A fitted model's guesses (not simulated directly).

According to ML-r²SCAN+rVV10, Cu(111) on ZrO2(001) (baddeleyite structure) (remark: this method failed a lab check) has a work of separation of 1.07 J/m². At the ML-r²SCAN with HSE06 band edges level, V3Sn on Si(110) (remark: this method failed a lab check) shows an electron barrier of 0.38 eV. According to ML-PBEsol, AlCrCo2Si2 (P2_1/m, #11) has a formation energy of -0.46 eV/atom. At the ML-r²SCAN+rVV10 level, Ba6Au2NS (P2_1/c, #14) shows a plasma frequency of 1.38 eV. According to ML-r2SCAN, AgHfVS4 (Imma, #74) has a plasma frequency of 0.68 eV. At the ML-r2SCAN level, Ga7Sn8OsF40 (P-1, #2) shows a static dielectric constant of 13.5. According to ML-r2SCAN, La2AlSb3(001) (C2/c, #15) (from the bulk band edges) has an ionization energy of 4.37 eV. According to ML-HSE06, Si5O9Te (P21) has an estimated band gap of 4.27 eV.